Wherever a method is named below, the value is a machine-learned estimate of what it would give, not a calculation or measurement. Some random noise has been added.

The work of separation (relaxed separated slabs minus the joined interface, per unit area, with the impurity on its preferred side) that surrogate DFT (r2SCAN) assigns to an interface holding 1.3e15 N atoms per square centimetre between Tl(0001) and rock salt-structured TaN(110) (remark: not checked against measurements) is 0.1 J m-2.
With surrogate DFT (r2SCAN), the relaxed separation work for the Ir(001)-on-LiF(110) interface carrying 3.0e14 H atoms per square centimetre (remark: not checked against measurements) is 0.2 J m-2.
Next is TaSi2(11-21) coated with In(101), with 10.4 Ti atoms per square nanometre at the boundary (remark: not checked against measurements), where surrogate DFT (r2SCAN) puts the relaxed separation energy per unit area at about 2.0 J m-2.
Here the work of separation for Ru(0001) on CaF2(111) with N at 3/4 monolayer coverage between them (remark: this method failed a lab check: a work of adhesion's change between two substrates) is given by surrogate r2SCAN+rVV10 as about 0.3 J m-2.
The surrogate r2SCAN+rVV10 prediction for the relaxed separation work of Mo2C(111) coated with TiN(001), with 2.7e14 atoms/cm² of O at the boundary (remark: this method has passed no lab check, and failed one on pairs that react) is 2.2 J m-2.
Within the surrogate DFT (r2SCAN) approximation, the separation energy per unit area (after relaxation, impurity kept on the side that minimizes the energy) for the W(110)/LaOBr(001) interface after the addition of 10.5 P atoms per square nanometre (remark: not checked against measurements) takes the value about 0.0 J m-2.
The entry for NiAl(110) deposited over N at 5.4 atoms per nm² on WB(110) (remark: this method has passed no lab check, and failed one on pairs that react) records the surrogate r2SCAN+rVV10 work of separation (relaxed, with the impurity staying on whichever surface gives the lower energy) as 2.3 J m-2.
